Estimates, from a fitted model

# ML-estimated linear coefficient of thermal expansion [×10⁻⁶ K⁻¹]; ML-estimated Debye temperature [K]; ML-estimated mean atomic volume [Å³]; ML-estimated thermal conductivity [W/(m K)]
Al1.036Hf0.916Pt0.0391Ir0.0069 9.7, 348, 18.36, 17.6
SiH4 32.7, 221, 13.79, 6.9
Hf(CrO4)2 7.6, 348, 14.11, 3.70
Li1.884Zn0.0019Ni0.0365O 21.4, 879, 8.39, 10.2
Na2Ta3SbP 15.4, 227, 21.0, 3.31
Mn0.69Fe0.31O (Fm-3m, No. 225) 11.2, 468, 10.91, 4.67
EuAsSe4 14.9, 171, 27.0, 1.23
C2Ni3 11.0, 461, 9.08, 18.7
Li3.12Sb0.7P0.3O4 19.1, 581, 9.28, 2.64
SrNi2 15.5, 250, 17.09, 19.1
ordered Sn0.5Ge0.5O2 4.7, 614, 10.64, 36.9
Cd2C 14.4, 291, 16.28, 16.7
CdAg0.95As0.8Sb0.2 18.4, 186, 21.6, 0.75
S1.92Se0.08Pt0.97 9.9, 250, 18.39, 40.6
SrAgAlF6 17.3, 327, 13.69, 1.16
Zr3SnO8 6.2, 527, 11.54, 5.1
Ru4C36H24S2 28.5, 264, 11.11, 3.88
Mn0.1Fe0.9 12.3, 437, 12.03, 35.7
EuNd2O4 10.9, 350, 15.86, 2.22
Y6Te2O15 8.5, 503, 13.00, 2.47
La4Os6Co19 9.5, 290, 14.63, 10.8
Nb5SiB2 7.5, 559, 14.07, 36.4
SmEuY2H3O7 9.6, 394, 11.94, 2.31
Sr2TaSn2RhO10 9.1, 400, 13.21, 1.74